Surrogate-model predictions

Q: What does ML-predicted HSE06 give for Nb on Hf's site next to W on Hf's site in monoclinic HfO2 (space group P21/c)?
A: The charge-conserving binding energy for Nb_Hf(+1) + W_Hf(+2) → Nb_Hf–W_Hf(+3) is -0.23 eV.

Q: What does ML-HSE06 give for Ga on Sn's site next to W on Sn's site in cassiterite (SnO2)?
A: The binding energy (positive if they attract) (Ga_Sn(-1) + W_Sn(+2) → Ga_Sn–W_Sn(+1)) is 1.06 eV.